Compound & Space group & Case & Method & Remark & Result \\
\hline
(001) KP$_3$I$_4$ surface & C2, monoclinic & - & ML-r2SCAN+rVV10 & - & ionisation energy 5.7 eV \\
La0.5Bi0.5Al0.75Sc0.25O3/Ca0.5Pb0.5Zr0.5Sn0.5O3 on Ba0.5Pb0.5Hf0.25Sn0.75O3(001) & - & - & an ML model of a dielectric-dependent hybrid + SOC & this method failed a lab check & valence band lineup (La$_{0.5}$Bi$_{0.5}$Al$_{0.75}$Sc$_{0.25}$O$_3$ measured from Ca$_{0.5}$Pb$_{0.5}$Zr$_{0.5}$Sn$_{0.5}$O$_3$) -0.5 eV \\
NaZnAl$_2$N$_3$ & Pbca, orthorhombic & $\mathrm{V_{N}}^{0}$ center, N-rich limit & ML-DFT (r2SCAN) & - & ΔE$_f$ 4.2 eV \\
Y$_2$CoHgF$_{10}$ & P3m1, trigonal & - & ML-r2SCAN+U & without LO-TO splitting & maximum zone-center phonon frequency (no LO-TO splitting) 518 cm^-1 \\
BaAuSi & P21/c & (010) surface & ML-DFT (r2SCAN) & - & E$_{vac}$ − E$_F$ 2.8 eV \\
β-Ga$_2$O$_3$/β-AlGaO$_3$ heterostructure on β-AlIn$_{0.25}$Ga$_{0.75}$O$_3$(001) & - & - & an ML model of a dielectric-dependent hybrid + SOC & this method failed a lab check & valence band lineup (β-Ga$_2$O$_3$ measured from β-AlGaO$_3$) 0.1 eV \\
amorphous Si73Mg27 oxynitride with 33% N & - & - & ML-DFT (r2SCAN) & a learned potential made the glass & estimated E$_{gap}$ (incl. tail states) 3.4 eV \\
glassy Si$_{0.45}$Se$_{0.37}$Sb$_{0.18}$ & - & - & ML-r2SCAN with HSE06's shift & a learned potential made the glass; this method failed a lab check & estimated E$_{Tauc}$ 1.2 eV \\
W & Pm-3n, cubic & Cu as a dilute alloying solute & ML-DFT (r2SCAN) & - & solution energy referenced to the solute's elemental chemical potential 1.2 eV \\
InAlTe$_3$ & Cc, monoclinic & - & ML-r2SCAN+rVV10 & - & shear modulus 16 GPa \\
fcc Cu(111) on top of β-TeO$_3$(10-11) & - & - & ML-r2SCAN+rVV10 with HSE06 band edges & this method failed a lab check & n-SBH -0.1 eV \\
Mo(110) on LaScO3(010) (orthorhombic perovskite structure) & - & - & ML-r2SCAN+rVV10 & this method failed a lab check & work of separation 1.8 J/m² \\
glassy Si$_{0.48}$Mg$_{0.33}$B$_{0.11}$Y$_{0.08}$O$_{1.57}$ & - & - & ML-DFT (r2SCAN) & a learned potential made the glass & ε(0) 6.9 \\
GaAs$_{1-x}$Sb$_x$ (x = 0.625)/In$_x$Ga$_{1-x}$As (x = 0.6875) heterostructure on InAs(001) & - & - & ML-HSE06 + SOC & this method failed a lab check & valence band lineup (GaAs$_{0.375}$Sb$_{0.625}$ measured from In$_{0.6875}$Ga$_{0.3125}$As) 0.4 eV \\
Ni$_3$Ga$_2$Al$_2$ & I4/mmm, tetragonal & - & ML-DFT (r2SCAN) & - & formation energy -0.5 eV atom⁻¹ \\
YF$_3$(111) with a CuZn(110) overlayer & - & - & ML-r2SCAN+rVV10 & this method failed a lab check & work of separation 0.5 J/m² \\